{"formula": "Si0.625Ge0.375/Hg0.0625Zn0.9375Se0.875Te0.125 on In0.96Ga0.04P(001)", "xc": "ML-HSE06 + SOC", "remark": "this method failed a lab check", "electron barrier from Si0.625Ge0.375 into Hg0.0625Zn0.9375Se0.875Te0.125 [eV]": 0.41}
{"formula": "AlxGa1−xSb (x = 0.125)/AlAs1−xSbx (x = 0.625) heterojunction on a (110) In0.4375Al0.5625P substrate", "xc": "ML-HSE06 + SOC", "remark": "this method failed a lab check", "electron barrier from Al0.125Ga0.875Sb into AlAs0.375Sb0.625 [eV]": -0.10}
{"formula": "GaAs1−xSbx (x = 0.375)/In0.4375Al0.25Ga0.3125P heterojunction on a (001) InP substrate", "xc": "ML-HSE06 + SOC", "remark": "this method failed a lab check", "electron barrier from GaAs0.625Sb0.375 into In0.4375Al0.25Ga0.3125P [eV]": 0.30}
{"formula": "ZnxCd1−xTe (x = 0.625)/Zn0.6875Cd0.3125S0.375Se0.625 heterojunction on a (110) InP substrate", "xc": "ML-HSE06 + SOC", "remark": "this method failed a lab check", "electron barrier from Zn0.625Cd0.375Te into Zn0.6875Cd0.3125S0.375Se0.625 [eV]": -0.80}
{"formula": "In0.0625Al0.4375Ga0.5N/In0.3125Al0.4375Ga0.25N heterojunction on a (0001) AlN substrate", "xc": "ML-HSE06 + SOC", "remark": "this method failed a lab check", "electron barrier from In0.0625Al0.4375Ga0.5N into In0.3125Al0.4375Ga0.25N [eV]": -0.77}
{"formula": "Si/Si0.375Ge0.5Sn0.125 on Si0.6875Ge0.3125(001)", "xc": "ML-HSE06 + SOC", "remark": "this method failed a lab check", "electron barrier from Si into Si0.375Ge0.5Sn0.125 [eV]": 0.34}
{"formula": "Al0.1875Ga0.8125Sb/Zn0.0625Cd0.9375Se on Cd0.6875Mg0.3125Se(001)", "xc": "ML-HSE06 + SOC", "remark": "this method failed a lab check", "electron barrier from Al0.1875Ga0.8125Sb into Zn0.0625Cd0.9375Se [eV]": -0.88}
{"formula": "GaSb/AlAs1−xSbx (x = 0.75) heterojunction on a (001) In0.25Al0.75As0.25Sb0.75 substrate", "xc": "ML-HSE06 + SOC", "remark": "this method failed a lab check", "electron barrier from GaSb into AlAs0.25Sb0.75 [eV]": 0.27}
{"formula": "InxGa1−xP (x = 0.9375)/MgS1−xTex (x = 0.25) heterojunction on a (001) GaAs substrate", "xc": "ML-HSE06 + SOC", "remark": "this method failed a lab check", "electron barrier from In0.9375Ga0.0625P into MgS0.75Te0.25 [eV]": 0.75}
{"formula": "In0.5625Al0.4375As0.625P0.375/InAs heterojunction on a (001) GaAs substrate", "xc": "ML-HSE06 + SOC", "remark": "this method failed a lab check", "electron barrier from In0.5625Al0.4375As0.625P0.375 into InAs [eV]": -0.79}
{"formula": "ZnxMg1−xTe (x = 0.4375)/HgxZn1−xTe (x = 0.4375) heterojunction on a (001) CdTe substrate", "xc": "ML-HSE06 + SOC", "remark": "this method failed a lab check", "electron barrier from Zn0.4375Mg0.5625Te into Hg0.4375Zn0.5625Te [eV]": -1.01}
{"formula": "InxAl1−xP (x = 0.3125)/GaAs1−xPx (x = 0.625) heterojunction on a (001) GaAs substrate", "xc": "ML-HSE06 + SOC", "remark": "this method failed a lab check", "electron barrier from In0.3125Al0.6875P into GaAs0.375P0.625 [eV]": 0.22}
{"formula": "GaSb/In0.6875Al0.3125As0.75Sb0.25 heterojunction on a (110) InAs substrate", "xc": "ML-HSE06 + SOC", "remark": "this method failed a lab check", "electron barrier from GaSb into In0.6875Al0.3125As0.75Sb0.25 [eV]": -0.54}
{"formula": "Al0.75Ga0.25As0.25Sb0.75/In0.75Al0.25As0.5625Sb0.4375 heterojunction on a (110) CdS0.6875Se0.3125 substrate", "xc": "ML-HSE06 + SOC", "remark": "this method failed a lab check", "electron barrier from Al0.75Ga0.25As0.25Sb0.75 into In0.75Al0.25As0.5625Sb0.4375 [eV]": -0.55}
{"formula": "InxAl1−xSb (x = 0.3125)/In0.625Ga0.375As0.1875Sb0.8125 heterojunction on a (001) In0.3125Al0.6875Sb substrate", "xc": "ML-HSE06 + SOC", "remark": "this method failed a lab check", "electron barrier from In0.3125Al0.6875Sb into In0.625Ga0.375As0.1875Sb0.8125 [eV]": -1.03}
{"formula": "Si1−xGex (x = 0.65625)/AlAs1−xPx (x = 0.5) heterojunction on a (001) AlP substrate", "xc": "ML-HSE06 + SOC", "remark": "this method failed a lab check", "electron barrier from Si0.34375Ge0.65625 into AlAs0.5P0.5 [eV]": -0.29}
{"formula": "InxGa1−xP (x = 0.625)/InxAl1−xAs (x = 0.5) heterojunction on a (110) GaAs substrate", "xc": "ML-HSE06 + SOC", "remark": "this method failed a lab check", "electron barrier from In0.625Ga0.375P into In0.5Al0.5As [eV]": -0.03}
{"formula": "GaAs1−xSbx (x = 0.375)/Al0.125Ga0.875As0.8125Sb0.1875 heterojunction on a (001) GaAs substrate", "xc": "ML-HSE06 + SOC", "remark": "this method failed a lab check", "electron barrier from GaAs0.625Sb0.375 into Al0.125Ga0.875As0.8125Sb0.1875 [eV]": -0.01}
{"formula": "InxGa1−xAs (x = 0.6875)/In0.25Al0.125Ga0.625As heterojunction on a (110) GaAs substrate", "xc": "ML-HSE06 + SOC", "remark": "this method failed a lab check", "electron barrier from In0.6875Ga0.3125As into In0.25Al0.125Ga0.625As [eV]": 0.38}
{"formula": "InP1−xSbx (x = 0.125)/GaSb heterojunction on a (001) InAs0.5625P0.4375 substrate", "xc": "ML-HSE06 + SOC", "remark": "this method failed a lab check", "electron barrier from InP0.875Sb0.125 into GaSb [eV]": 0.61}
{"formula": "AlxGa1−xN (x = 0.1875)/InxAl1−xN (x = 0.25) heterojunction on a (0001) Al0.9375Ga0.0625N substrate", "xc": "ML-HSE06 + SOC", "remark": "this method failed a lab check", "electron barrier from Al0.1875Ga0.8125N into In0.25Al0.75N [eV]": -0.28}
{"formula": "InxAl1−xSb (x = 0.25)/Al0.375Ga0.625As0.0625Sb0.9375 heterojunction on a (110) GaSb substrate", "xc": "ML-HSE06 + SOC", "remark": "this method failed a lab check", "electron barrier from In0.25Al0.75Sb into Al0.375Ga0.625As0.0625Sb0.9375 [eV]": -0.12}
{"formula": "Ge1−xSnx (x = 0.0625)/Si0.3125Ge0.625Sn0.0625 heterojunction on a (110) GaAs substrate", "xc": "ML-HSE06 + SOC", "remark": "this method failed a lab check", "electron barrier from Ge0.9375Sn0.0625 into Si0.3125Ge0.625Sn0.0625 [eV]": 0.06}
{"formula": "GaP1−xSbx (x = 0.6875)/Si0.09375Ge0.78125Sn0.125 heterojunction on a (110) AlAs0.77Sb0.23 substrate", "xc": "ML-HSE06 + SOC", "remark": "this method failed a lab check", "electron barrier from GaP0.3125Sb0.6875 into Si0.09375Ge0.78125Sn0.125 [eV]": -0.38}
{"formula": "AlAs1−xSbx (x = 0.125)/GaP heterojunction on a (001) InP substrate", "xc": "ML-HSE06 + SOC", "remark": "this method failed a lab check", "electron barrier from AlAs0.875Sb0.125 into GaP [eV]": -0.28}
{"formula": "Si1−xSnx (x = 0.125)/AlAs1−xPx (x = 0.875) heterojunction on a (110) GaAs substrate", "xc": "ML-HSE06 + SOC", "remark": "this method failed a lab check", "electron barrier from Si0.875Sn0.125 into AlAs0.125P0.875 [eV]": 0.09}
{"formula": "InP/In0.4375Ga0.5625As0.3125Sb0.6875 heterojunction on a (001) GaSb substrate", "xc": "ML-HSE06 + SOC", "remark": "this method failed a lab check", "electron barrier from InP into In0.4375Ga0.5625As0.3125Sb0.6875 [eV]": 0.04}
{"formula": "Cd0.4375Mg0.5625Se/Al0.25Ga0.75Sb on GaSb(001)", "xc": "ML-HSE06 + SOC", "remark": "this method failed a lab check", "electron barrier from Cd0.4375Mg0.5625Se into Al0.25Ga0.75Sb [eV]": 0.38}
{"formula": "InAs1−xPx (x = 0.1875)/InxAl1−xAs (x = 0.5) heterojunction on a (001) GaAs substrate", "xc": "ML-HSE06 + SOC", "remark": "this method failed a lab check", "electron barrier from InAs0.8125P0.1875 into In0.5Al0.5As [eV]": 0.66}
{"formula": "InxGa1−xAs (x = 0.1875)/AlAs1−xPx (x = 0.6875) heterojunction on a (001) In0.625Al0.3125Ga0.0625P substrate", "xc": "ML-HSE06 + SOC", "remark": "this method failed a lab check", "electron barrier from In0.1875Ga0.8125As into AlAs0.3125P0.6875 [eV]": 0.06}
{"formula": "GaP1−xSbx (x = 0.625)/Al0.8125Ga0.1875As0.625Sb0.375 heterojunction on a (001) InP substrate", "xc": "ML-HSE06 + SOC", "remark": "this method failed a lab check", "electron barrier from GaP0.375Sb0.625 into Al0.8125Ga0.1875As0.625Sb0.375 [eV]": 0.14}
{"formula": "Si1−xSnx (x = 0.0625)/Si1−xGex (x = 0.53125) heterojunction on a (001) Ge substrate", "xc": "ML-HSE06 + SOC", "remark": "this method failed a lab check", "electron barrier from Si0.9375Sn0.0625 into Si0.46875Ge0.53125 [eV]": 0.33}